Rough figures, taken from calculations and perturbed at random

A vacancy on the C site next to interstitial H in 3C-SiC was studied in approximate HSE06 (remark: the atom fills the vacancy), where its pair binding energy (v_C(+2) + H_i(+1) → v_C–H_i(+3)) equals 1.12 eV.

Within approximate HSE06, the O vacancy beside Y on the Zr site in Hf0.5Zr0.5O2 in hafnia's polar orthorhombic form, with Hf and Zr in alternate (001) planes is found to have a binding energy for all-neutral constituents of 3.68 eV.

Si on As's site next to a vacancy of Ga in zinc-blende GaAs was studied in approximate HSE06 (remark: Si_As–v_Ga(0) can rearrange into a lower defect; Si_As–v_Ga can rearrange into a lower defect), where its transition level below conduction band (0/-2) equals 0.63 eV.

C occupying one Ga site paired with the Mn-on-Ga substitution at nearest-neighbour distance in wurtzite GaN (P63mc) was studied in approximate HSE06, where its transition level for +1/0 relative to the VBM equals 1.46 eV.